La10Th5Cu6Pd3 intermetallic [R3m] by ML-PBEsol -> modulus of rigidity (G) 16.5 GPa
Tl4ScReO4F4 [Cmmm] by ML-r2SCAN+rVV10 -> formation energy -2.23 eV per atom
GdY(PO4)2 [I-4m2] by ML-r2SCAN (remark: without LO-TO splitting) -> highest phonon wavenumber at q = 0 (without LO–TO splitting) 1074 cm⁻¹
PtIn2(110)/Nb3Pt(110) stack by ML-r2SCAN+rVV10 (remark: this method failed a lab check) -> ideal work of separation (W_sep) 3.33 J/m²